These calculated values have been blurred a little, so none is exact

* Nb in Im-3m, He migration by the interstitial mechanism, bcc: approximate DFT-r2SCAN ΔE_m for 3D migration 0.41 eV
* hafnium oxide in Pca2_1, (Y_Hf + La_Hf) complex: approximate DFT-HSE06 binding energy (La_Hf⁻ + Y_Hf⁻ → (La_Hf–Y_Hf)²⁻, positive if bound) -0.05 eV
* 4H-silicon carbide in P6_3mc, (P_C + Cl_C) complex: approximate DFT-HSE06 (3+/2+) CTL above the VBM 1.2 eV
* zinc-blende indium phosphide in F-43m, (Mg_In + C_P) complex: approximate DFT-HSE06 (remark: the host may rearrange around C_P–Mg_In(+2)) binding energy (Fermi level at the valence band maximum, positive if bound) -0.24 eV